Machine-learning estimates, not calculations

Crystal	Theory	Remark	Work of separation [J/m^2]
film of I4₁/amd tin(110) on Fm3̄m cesium fluoride (110)	ML-r2SCAN+rVV10	this method failed a lab check: work of separation	0.43
Zn(0001) on YSi(111) (CrB structure)	ML-r2SCAN+rVV10	this method has passed no lab check, and failed one on pairs that react	1.59
R-3m Y2C(10-14) on Fm-3m K2O(110)	ML-r2SCAN+rVV10	this method failed a lab check: work of separation	1.34
film of F4̄3m NbRuSb(110) on F4̄3m boron phosphide (110)	ML-r2SCAN+rVV10	-	2.63
film of Fm3̄m strontium telluride (100) on Pm3̄m barium zirconate (100)	ML-r2SCAN+rVV10	-	0.65
film of Fm3̄m scandium arsenide (100) on Pmmn copper monotelluride (001)	ML-r2SCAN+rVV10	-	0.45
film of I4̄2d copper indium sulfide (101) on R3m barium titanate (112̄0)	ML-r2SCAN+rVV10	-	0.83
film of P4/mmm NbRu(101) on Fm3̄m silver(110)	ML-r2SCAN+rVV10	-	2.55
film of Fm3̄m palladium(100) on Fm3̄m germanium telluride (111)	ML-r2SCAN+rVV10	this method failed a lab check: work of separation	2.51
I-42m Zr3GeO8(101) on Immm RbO(011)	ML-r2SCAN+rVV10	-	1.29
film of Pnma calcium zirconate (001) on P4mm barium titanate (100)	ML-r2SCAN+rVV10	-	1.6
film of Fm3̄m calcium(100) on Fm3̄m rubidium telluride (110)	ML-r2SCAN+rVV10	this method failed a lab check: work of separation	0.4